Machine-learning estimates, not calculations

Calculations on the complex formed by Si on the Zn site and Si on the Se site in zincblende ZnSe with ML-predicted HSE06 yield a binding energy E_b (isolated defects minus complex) for (Si_Se–Si_Zn)^• from Si_Se′ + Si_Zn^•• of 1.61 eV.